Surrogate-model predictions

Calculations on a tetragonal Hf$_{2}$Si(101)/triclinic HfZrO$_{4}$(101) [baddeleyite (-101)] stack with ML-predicted r2SCAN+rVV10 (remark: this method failed a lab check: work of separation) yield an interface separation energy of 2 J/m². Calculations on a Ru(0001) coating on SnO$_{2}$(100) with ML-predicted r2SCAN+rVV10 (remark: this method failed a lab check: a work of adhesion's change between two substrates) yield a work of interfacial separation per unit area of 2 J/m².